Surrogate-model predictions

[estimated HSE06] monoclinic ZrO2, Ti_Zr substitutional defect and the N interstitial side by side: binding energy for E_F pinned at the host's own trapped hole's level = 0.98 eV
[ML-estimated HSE06] 4H-SiC, Be_C-Se_C pair: binding energy (positive if they attract) (Fermi level at the valence band's top) = 0.35 eV
[estimated HSE06] alpha-GaN, Mo on Ga's site next to Y on Ga's site: complex binding energy, Mo_Ga(+2) + Y_Ga(0) → Mo_Ga–Y_Ga(+2) = 0.15 eV
[estimated HSE06] alpha-Al2O3 (R-3c), Cu_i-O_i pair: energy released by the reaction Cu_i(+2) + O_i(+1) → Cu_i–O_i(+3) = -0.05 eV